Learned estimates of DFT results for known or invented materials (not calculations).

Crystal & Symmetry & Theory & Remark & Result \\
\hline
Cmcm YGe(001) on P-31m CaSb2O6(10-12) & - & ML-r2SCAN+rVV10 with HSE06 band edges & this method failed a lab check & ΦBn 0.1 eV \\
MoCrGa & P-3m1 & ML-r2SCAN meta-GGA & - & estimated bandgap energy 0.0 eV \\
amorphous Fe68P26H6 & - & ML-r2SCAN meta-GGA & a learned potential made the glass; the modulus is about 15% above a fully relaxed glass's & modulus of elasticity 147 GPa \\
magnesium(0001)/wolframite-structured indium tantalate (010) interface & - & ML-r2SCAN+rVV10 & this method failed a lab check & ideal work of separation 1.7 J m-2 \\